# Predictions of a model fitted to DFT for real and hypothetical materials (not simulated directly)

[ML-r2SCAN meta-GGA] monoclinic Bi₁₅Te₂₂ [C2/m, #12]: interband ε2 (2 eV) = 39.5